Machine-learning estimates for possibly hypothetical materials

Within ML-r2SCAN meta-GGA, V3Ge2 [P4/mbm] is found to have a vibrational free energy at 600 K of -113 meV atom⁻¹.

Within ML-r2SCAN meta-GGA, rhombohedral CoRu3O12 [#161] is found to have a vibrational free energy at 600 K of -70 meV atom⁻¹.

Within ML-r2SCAN meta-GGA, Nb21Co8 [I4/m] is found to have a vibrational free energy at 600 K of -149 meV atom⁻¹.

monoclinic Sm3Ti3O8Se2 [#14] was studied in ML-r²SCAN+U, where its vibrational free energy at 600 K equals -75 meV atom⁻¹.

MgBa4O12 [P1] was studied in ML-r²SCAN+U, where its vibrational free energy at 600 K equals -102 meV atom⁻¹.

Ag2SnF6 [P21/c] was studied in ML-r2SCAN meta-GGA, where its vibrational free energy at 600 K equals -149 meV atom⁻¹.

tetragonal FrReF8 [#129] was studied in ML-r2SCAN meta-GGA, where its vibrational free energy at 600 K equals -115 meV atom⁻¹.

Within ML-r2SCAN meta-GGA, tetragonal Ag3Ga2AlSe6 [#82] is found to have a vibrational free energy at 600 K of -196 meV atom⁻¹.

Within ML-r2SCAN meta-GGA, Hf2Zr2GeO10 [Pmc21] is found to have a vibrational free energy at 600 K of -36 meV atom⁻¹.

monoclinic KSn(N2O4)F [#14] was studied in ML-r²SCAN+rVV10, where its vibrational free energy at 600 K equals -74 meV atom⁻¹.

triclinic Ca7Zr2Ag7 [#1] was studied in ML-r2SCAN meta-GGA, where its vibrational free energy at 600 K equals -218 meV atom⁻¹.

Within ML-r2SCAN meta-GGA, orthorhombic SrTeSe3 [#19] is found to have a vibrational free energy at 600 K of -225 meV atom⁻¹.

orthorhombic Y3AuSe2 [#71] was studied in ML-r²SCAN+rVV10, where its vibrational free energy at 600 K equals -194 meV atom⁻¹.

orthorhombic Cs4K8Sn3O12 [#70] was studied in ML-r2SCAN meta-GGA, where its vibrational free energy at 600 K equals -146 meV atom⁻¹.

Within ML-r2SCAN meta-GGA, rhombohedral Bi2MgHfO6 [#146] is found to have a vibrational free energy at 600 K of -83 meV atom⁻¹.

IrCaF6 [R-3] was studied in ML-r²SCAN+U, where its vibrational free energy at 600 K equals -102 meV atom⁻¹.

Within ML-r2SCAN meta-GGA, triclinic In6Te3Mo2WO6 [#1] is found to have a vibrational free energy at 600 K of -149 meV atom⁻¹.

orthorhombic ThP2S6 [#43] was studied in ML-r2SCAN meta-GGA, where its vibrational free energy at 600 K equals -117 meV atom⁻¹.

Within ML-r2SCAN meta-GGA, Ca2BiGaO6 [P21/c] is found to have a vibrational free energy at 600 K of -61 meV atom⁻¹.

orthorhombic MgSO4 [#62] was studied in ML-r2SCAN meta-GGA, where its vibrational free energy at 600 K equals 6 meV atom⁻¹.

tetragonal Cu2HgBaTe4 [#121] was studied in ML-r²SCAN+rVV10, where its vibrational free energy at 600 K equals -257 meV atom⁻¹.

Ga20Al3B6 [Pbam] was studied in ML-r2SCAN meta-GGA, where its vibrational free energy at 600 K equals -128 meV atom⁻¹.

Within ML-r2SCAN meta-GGA, triclinic Ag3Zr [#1] is found to have a vibrational free energy at 600 K of -211 meV atom⁻¹.

La2Si2O7 [Fd-3m] was studied in ML-r2SCAN meta-GGA, where its vibrational free energy at 600 K equals -25 meV atom⁻¹.

Within ML-r²SCAN+rVV10, trigonal MgSe2O6F2 [#147] is found to have a vibrational free energy at 600 K of -48 meV atom⁻¹.

Li4Zn3S5 [I-4m2] was studied in ML-r2SCAN meta-GGA, where its vibrational free energy at 600 K equals -96 meV atom⁻¹.

rhombohedral Ba3FeRu2O9 [#160] was studied in ML-r²SCAN+U, where its vibrational free energy at 600 K equals -77 meV atom⁻¹.

orthorhombic PdCrO4 [#65] was studied in ML-r2SCAN meta-GGA, where its vibrational free energy at 600 K equals -13 meV atom⁻¹.

Rb6Sn2O7 [C2/c] was studied in ML-r2SCAN meta-GGA, where its vibrational free energy at 600 K equals -154 meV atom⁻¹.

Within ML-r2SCAN meta-GGA, hexagonal LiErSn [#189] is found to have a vibrational free energy at 600 K of -163 meV atom⁻¹.

Within ML-r2SCAN meta-GGA, orthorhombic SrAg2GeO4 [#40] is found to have a vibrational free energy at 600 K of -113 meV atom⁻¹.

TmCr2FeAgS6 [Pnma] was studied in ML-r2SCAN meta-GGA, where its vibrational free energy at 600 K equals -126 meV atom⁻¹.